Rough figures, taken from calculations and perturbed at random

Compound; System; Functional; Result
baddeleyite-type HfO2; In on Hf's site next to a vacancy of O; approximate HSE06; binding energy (attraction positive) for In_Hf(0) + v_O(+2) → In_Hf–v_O(+2) 0.88 eV
α-Al2O3; single Zn atom replacing Al and La on the Al sublattice on neighbouring sites; approximate HSE06; energy released by the reaction La_Al(0) + Zn_Al(0) → La_Al–Zn_Al(0) 0.98 eV